Machine-learning estimates, not calculations

With ML-estimated r2SCAN+rVV10, we obtain for the Mg (0001)/ReO₃ (110) interface (remark: this method has passed no lab check, and failed one on pairs that react) a work of separation (WoS) of 2.2 J/m².
With ML-estimated r2SCAN+rVV10, we obtain for Fd-3m SrPd2(100) on Fm-3m Na2S(111) (remark: this method failed a lab check: work of separation) a work of interfacial separation of 0.8 J/m².
Calculations on a cubic Mo₃Ge (111)/tetragonal FePt (101) stack with ML-estimated r2SCAN+rVV10 yield a work of interfacial separation of 3.7 J/m².
Calculations on a hexagonal Pt₂Ge (112̄1)/trigonal Sc₂C (0001) stack with ML-estimated r2SCAN+rVV10 yield a work of interfacial separation of 4.1 J/m².
With ML-estimated r2SCAN+rVV10, we obtain for a cubic YIr₂ (100)/cubic BeSe (110) stack (remark: this method failed a lab check: work of separation) a work of interfacial separation of 1.8 J/m².
With ML-estimated r2SCAN+rVV10, we obtain for an orthorhombic Ca₂SiO₄ (110)/hexagonal GaN (101̄0) stack a work of interfacial separation of 1 J/m².
Calculations on Li(110) on TiAl-ended Ti3AlN(001) (antiperovskite structure) with ML-estimated r2SCAN+rVV10 (remark: this method has passed no lab check, and failed one on pairs that react) yield a work of separation (WoS) of 1.7 J/m².
With ML-estimated r2SCAN+rVV10, we obtain for an orthorhombic Rh₂O₃ (100)/hexagonal AlN (112̄0) stack a work of interfacial separation of 3.9 J/m².
Calculations on P63/mmc Tc(10-10) on F-43m ZnS(100) with ML-estimated r2SCAN+rVV10 (remark: this method failed a lab check: work of separation) yield a work of interfacial separation of 2.5 J/m².
With ML-estimated r2SCAN+rVV10, we obtain for a monoclinic Ta₂Te₃ (201̄)/hexagonal YSi₂ (112̄0) stack a work of interfacial separation of 0.5 J/m².
Calculations on an orthorhombic FeAl₃Si₂ (001)/hexagonal NdGa₂ (101̄2) stack with ML-estimated r2SCAN+rVV10 yield a work of interfacial separation of 2.7 J/m².
Calculations on a trigonal Ti₆O (101̄0)/cubic TbHg (111) stack with ML-estimated r2SCAN+rVV10 yield a work of interfacial separation of 3.4 J/m².
Calculations on a cubic Xe (110)/cubic BaSnO₃ (110) stack with ML-estimated r2SCAN+rVV10 yield a work of interfacial separation of 0.2 J/m².
Calculations on Fm-3m SrSe(100) on P63/m AcCl3(10-10) with ML-estimated r2SCAN+rVV10 yield a work of interfacial separation of 0.3 J/m².
With ML-estimated r2SCAN+rVV10, we obtain for Tl(0001) on LiF(001) (rock salt structure) (remark: this method failed a lab check: a work of adhesion's change between two substrates) a work of separation (WoS) of 0.3 J/m².
With ML-estimated r2SCAN+rVV10, we obtain for a face-centered cubic Au (100)/orthorhombic ZnAs (001) stack (remark: this method failed a lab check: work of separation) a work of interfacial separation of 1.6 J/m².